Machine-learning estimates, not calculations

When a F_i interstitial beside a Mg_Hf substitution in polar orthorhombic HfO2 is calculated with estimated HSE06, the energy released by the reaction Mg_Hf(-2) + F_i(-1) → Mg_Hf–F_i(-3) is 0.05 eV.
When the Hf_Al-Cu_i pair in α-Al2O3 is calculated with ML-estimated HSE06, the binding energy for E_F pinned at the valence band's top is -1.12 eV.
We ran surrogate r2SCAN on N migration by the vacancy mechanism in SiC (P63mc) (4H, on Si's site, paired with a vacancy of Si, charge 0) and found that its rate-limiting migration barrier is 6.55 eV.